Estimates for ideal, clean interfaces

ML-estimated r2SCAN+rVV10 run on Pd(001)/C40-structured NbSi₂(0001) interface (remark: this method has passed no lab check, and failed one on pairs that react) finished: work of separation = 4.4 J/m²
ML-estimated r2SCAN+rVV10 run on ZrTe₃(101̄) covered by Hf₅Si₃(101̄0) finished: work of separation = 2.5 J/m²
ML-estimated r2SCAN+rVV10 run on Bi₂O₂Te(101) covered by Ag₂BaSnSe₄(001) finished: work of separation = 0.4 J/m²
ML-estimated r2SCAN+rVV10 run on As(0001) covered by MoP₂(021) finished: work of separation = 1.2 J/m²
ML-estimated r2SCAN+rVV10 run on I-4 Zr3Te(110) on Im-3m Fe(110) finished: work of separation = 4 J/m²
ML-estimated r2SCAN+rVV10 run on Na(110) covered by CoPt(001) finished: work of separation = 1.9 J/m²
ML-estimated r2SCAN+rVV10 run on YCuS₂(001) covered by Nd₂O₃(0001) finished: work of separation = 0.7 J/m²
ML-estimated r2SCAN+rVV10 run on Pt(111) covered by AlB2-type YSi₂(101̄0) finished: work of separation = 4.2 J/m²